Task: estimate the ML-r²SCAN+rVV10 result for amorphous Sb61Si39 oxide (remark: a learned potential made the glass).
Answer: Young modulus 62 GPa

Task: estimate the ML-r²SCAN+rVV10 result for hexagonal Ti<sub>2</sub>AlC (0001) on olivine-type BeAl<sub>2</sub>O<sub>4</sub> (100) (remark: this method failed a lab check).
Answer: work of separation W<sub>sep</sub> 2.47 J m⁻²

Q: What does ML-r²SCAN with HSE06 band edges give for a zinc substitutional on niobium in LuNbS4 in C2/c (remark: further charges may be stable)?
A: The acceptor ionization energy (0/-1) is 0.73 eV.

Task: estimate the ML-r2SCAN result for ZnIn<sub>2</sub>ON<sub>2</sub> in Cmc2<sub>1</sub> (temperature: 300).
Answer: Tr(κ<sub>L</sub>)/3 of the isotopically pure material at 300 K (BTE, r2SCAN functional) 22.9 W/mK

Task: estimate the ML-HSE06 + spin-orbit coupling result for the Ga<sub>0.875</sub>Al<sub>0.125</sub>N–Zn<sub>0.75</sub>Cd<sub>0.25</sub>O heterointerface grown on ZnO(0001) (remark: this method failed a lab check).
Answer: conduction band lineup (Cd<sub>0.25</sub>Zn<sub>0.75</sub>O measured from Al<sub>0.125</sub>Ga<sub>0.875</sub>N) -1.00 eV

Q: What does ML-r²SCAN with HSE06 band edges give for NbB<sub>2</sub> on an α-Ga<sub>2</sub>O<sub>3</sub> (0001) substrate (remark: this method failed a lab check)?
A: The Schottky barrier height for electrons is 0.55 eV.

Task: estimate the ML-HSEsol result for Al<sub>7</sub>Se<sub>10</sub> in R32 (remark: without LO-TO splitting).
Answer: ω<sub>max</sub>(Γ) 469 cm⁻¹

Q: What does ML-r²SCAN with HSE06 band edges give for H<sub>Cl</sub> in C<sub>14</sub>H<sub>8</sub>Cl<sub>2</sub>N<sub>2</sub>O<sub>4</sub> in P-1 (under the most favorable growth conditions for the defect) (remark: further charges may be stable)?
A: The defect formation energy at mid-gap is 0.97 eV.

Task: estimate the ML-r²SCAN+rVV10 with HSE06 band edges result for a trigonal ZrS<sub>2</sub> (0001)/orthorhombic Al<sub>2</sub>TiO<sub>5</sub> (010) stack.
Answer: valence band lineup (ZrS<sub>2</sub> measured from Al<sub>2</sub>TiO<sub>5</sub>) 2.35 eV

Task: estimate the ML-r²SCAN+rVV10 result for Rb<sub>5</sub>Se<sub>4</sub>S in R3m (temperature: 300 K).
Answer: isotopically pure κ<sub>ph</sub> 0.58 W/mK

Q: What does ML-r2SCAN give for Sr<sub>3</sub>SnTe<sub>4</sub> in P4/mmm (remark: without LO-TO splitting)?
A: The ω<sub>max</sub>(Γ) is 142 cm⁻¹.

Q: What does ML-r²SCAN with HSE06's shift give for melt-quenched amorphous SiCaON (27.9 at.% Si, 15 at.% Ca, 29.7 at.% O and 27.4 at.% N) (remark: a learned potential made the glass; this method failed a lab check)?
A: The predicted Tauc gap is 5.02 eV.

Task: estimate the ML-r2SCAN result for OsNbO<sub>4</sub> in P2<sub>1</sub>/c.
Answer: shear modulus G 96 GPa

Task: estimate the ML-RPBE result for the (103) surface of SmNi2Ge2 in I4/mmm.
Answer: energy of nitrogen adsorption with the revised Perdew–Burke–Ernzerhof (RPBE) functional 0.13 eV

Task: estimate the ML-r²SCAN+rVV10 result for melt-quenched amorphous zinc silicon indium oxide (Zn<sub>0.78</sub>Si<sub>0.11</sub>In<sub>0.11</sub>O<sub>1.165</sub>) (remark: a learned potential made the glass).
Answer: per-atom formation energy -1.79 eV per atom

Task: estimate the ML-r²SCAN+rVV10 result for melt-quenched amorphous Nb-N-Si-O (24 at.% N, 23 at.% Si and 5 at.% O, balance Nb, density 2.638 g/cm³) (remark: a learned potential made the glass).
Answer: Young modulus 211 GPa

Task: estimate the ML-r²SCAN+rVV10 result for amorphous Sb30Se27S43 (remark: a learned potential made the glass).
Answer: density 4.23 g/cm³

Task: estimate the ML-r2SCAN result for Zr<sub>3</sub>Mo<sub>3</sub>Ge<sub>2</sub>Si in P-62m.
Answer: ρ(300 K) 91 uOhm cm

Task: estimate the ML-r²SCAN+rVV10 result for two-layer CrOCl (remark: this method failed a lab check).
Answer: ideal work of separation 0.238 J m⁻²

Q: What does ML-r2SCAN give for Cu on a BAs (001) substrate?
A: The interfacial energy is 1.14 J m⁻².

Task: estimate the ML-r2SCAN result for neutral V<sub>O</sub> in Ba<sub>3</sub>Al<sub>6</sub>O<sub>11</sub>F<sub>2</sub> in P2<sub>1</sub> (μ_O at the O-rich limit).
Answer: formation energy 6.42 eV

Q: What does ML-r²SCAN+rVV10 give for Cs<sub>8</sub>As<sub>2</sub>Se in Immm?
A: The electron effective mass m* is 0.31 m_0.

Task: estimate the ML-r²SCAN+D3 result for amorphous As46Ga54 (remark: a learned potential made the glass).
Answer: predicted band gap excluding tail states 1.66 eV

Task: estimate the ML model of a dielectric-dependent hybrid + spin-orbit coupling result for the BiLuO<sub>3</sub>–BiLu<sub>0.5</sub>Al<sub>0.5</sub>O<sub>3</sub> heterointerface grown on BaSn<sub>0.75</sub>Ti<sub>0.25</sub>O<sub>3</sub>(001) (remark: this method failed a lab check).
Answer: conduction band lineup (BiAl<sub>0.5</sub>Lu<sub>0.5</sub>O<sub>3</sub> measured from BiLuO<sub>3</sub>) -0.57 eV

Q: What does ML-r²SCAN with HSE06's shift give for melt-quenched amorphous LuMgON (27.6 at.% Lu, 18.4 at.% Mg, 42.7 at.% O and 11.4 at.% N) (remark: a learned potential made the glass; this method failed a lab check)?
A: The predicted Tauc gap is 3.53 eV.

Task: estimate the ML-r²SCAN+U result for Ni<sub>16</sub>GeSi<sub>15</sub>O<sub>48</sub> in P222<sub>1</sub>.
Answer: hole mass 10.1 m_0

Task: estimate the ML-r2SCAN result for the (110) Hf<sub>2</sub>SiGa surface in Fm-3m.
Answer: surface energy σ 1.15 J m⁻²

Q: What does ML-r²SCAN+rVV10 give for Fe (110) deposited on Re-terminated ReB<sub>2</sub> (0001) (rhenium diboride type) (remark: this method failed a lab check)?
A: The work of separation W<sub>sep</sub> is 5.27 J m⁻².

Q: What does ML-HSE06 give for the (001) V<sub>2</sub>MoO<sub>7</sub> surface in P4mm (from the bulk band edges)?
A: The VBM depth below vacuum is 7.63 eV.

Task: estimate the ML-r²SCAN+D3 result for melt-quenched amorphous Se-Ge-Ga-Si (22 at.% Ge, 18 at.% Ga and 13 at.% Si, balance Se) (remark: a learned potential made the glass).
Answer: ΔE<sub>form</sub> -0.25 eV per atom

Q: What does ML-HSE06 + spin-orbit coupling give for the ZnSe–Ga<sub>0.3125</sub>Al<sub>0.6875</sub>As heterointerface grown on GaAs(001) (remark: this method failed a lab check)?
A: The valence band lineup (ZnSe measured from Al<sub>0.6875</sub>Ga<sub>0.3125</sub>As) is -0.61 eV.

Task: estimate the ML-r²SCAN+rVV10 result for CaSiP<sub>2</sub> in I-42d.
Answer: Tr(κ<sub>L</sub>)/3 of the isotopically pure material at 300 K (BTE, r2SCAN functional) 2.33 W/mK